These calculated values have been blurred a little, so none is exact

When the Sr_Zr–V_Zr complex in the -6 charge state in ZrO2 (space group P21/c) (monoclinic) is calculated with approximate HSE06 (remark: The guest and the vacancy have formal charges of one sign, so they may repel, and be kept together only by the definition), the kinetic barrier to long-range diffusion (along [0 1 0]) is 2.83 eV.
When Zr migration by the vacancy mechanism in AlAs (space group F-43m) (zinc-blende, on Al's site, paired with a vacancy of Al, charge -2) is calculated with approximate r2SCAN, the migration energy (in all three dimensions) is 1.72 eV.
We ran approximate r2SCAN on P on interstitial sites with charge +5 in Al2O3 (space group R-3c) (corundum) (remark: r2SCAN's barrier changed by +0.91 eV from the smaller supercell to the larger, so it may not be converged in the cell's size) and found that its hopping barrier for long-range diffusion (in all three dimensions) is 3.42 eV.
When the interstitial Li atom in the +1 charge state in BeO (space group P63mc) (wurtzite) is calculated with approximate r2SCAN, the migration barrier (within the (0 0 1) plane) is 1.32 eV.
We ran approximate HSE06 on the Ag interstitial, q = +1 in rutile GeO2 and found that its migration barrier (along [0 0 1]) is 0.17 eV.
We ran approximate r2SCAN on Sn interstitial, q = +4 in TiO2 (anatase) (remark: In r2SCAN a form with the displaced host atom further from the guest, or the host further rearranged, lies up to 0.2 eV below the lowest compact form) and found that its energy barrier for diffusion (excluding formation) (in all three dimensions) is 1.8 eV.
We ran approximate HSE06 on H atom at an interstitial site, q = -1 in GaSb (zinc-blende) and found that its energy barrier for diffusion (excluding formation) (in all three dimensions) is 1.09 eV.
We ran approximate r2SCAN on mobile interstitial Ga, q = +3 in LiTaO3 (space group R3c) (rhombohedral) and found that its rate-limiting migration barrier (within the (0 0 1) plane) is 2.04 eV.
We ran approximate r2SCAN on the +2 state of the interstitial Cu atom in La2O3 (hexagonal, unpaired electrons: 1) (remark: The lowest form's or the saddle's largest moves, in the smaller cell and then in HSE06, add up to over 0.8 Å, so HSE06's value is less sure) and found that its migration enthalpy (within the (0 0 1) plane) is 0.35 eV.
We ran approximate r2SCAN on Mn hopping via vacancies in Au (space group Fm-3m) (fcc, on Au's site, paired with a vacancy of Au) and found that its migration energy (in all three dimensions) is 0.58 eV.
When B migration by the interstitial mechanism in ZrN (space group Fm-3m) (rock-salt) is calculated with approximate r2SCAN, the rate-limiting migration barrier (in all three dimensions) is 2.67 eV.
When N(Ge) diffusing via V(Ge), q = -2 in Ge (diamond-cubic, unpaired electrons: 1) is calculated with approximate r2SCAN (remark: The search reached its limit of time before it had tried every likely hop, so a lower path is likelier than usual; r2SCAN's barrier changed by +0.30 eV from the smaller supercell to the larger, so it may not be converged in the cell's size; At the lowest form or the saddle a carrier is only weakly bound, and spreads over much of the supercell), the long-range migration barrier (in all three dimensions) is 2.2 eV.
We ran approximate r2SCAN on migration of interstitial Be in BAs (space group F-43m) (zinc-blende, charge +2) and found that its migration barrier (in all three dimensions) is 1.14 eV.
When Rh-site Ta with an adjacent Rh vacancy in Rh (fcc) is calculated with approximate r2SCAN, the migration barrier (in all three dimensions) is 1.74 eV.
We ran approximate r2SCAN on the Zn interstitial, q = +2 in SiGe, ordered as zinc blende (the real alloy is random) and found that its kinetic barrier to long-range diffusion (in all three dimensions) is 0.61 eV.